Estimates from a network trained on simulations for materials that may not exist (not simulated directly)

Q: What does ML-r²SCAN+rVV10 with HSE06 band edges give for the LaYO₃(001)/YNiBi(110) heterointerface?
A: The ΔEc (LaYO₃ relative to YNiBi) is 2.74 eV.

Q: What does ML-r²SCAN+rVV10 with HSE06 band edges give for the CaO₂H₂(0001)/SrHCl(001) heterointerface?
A: The ΔEc (CaO₂H₂ relative to SrHCl) is 1.81 eV.

Q: What does ML-r²SCAN+rVV10 with HSE06 band edges give for Fm-3m Li2Te(110) on Fm-3m K2PtCl6(100)?
A: The ΔEc (Li₂Te relative to K₂PtCl₆) is 2.15 eV.

Task: estimate the ML-r²SCAN+rVV10 with HSE06 band edges result for R-3c Al2O3(0001) on P-43m Cu3TaTe4(110).
Answer: ΔEc (Al₂O₃ relative to Cu₃TaTe₄) 3.77 eV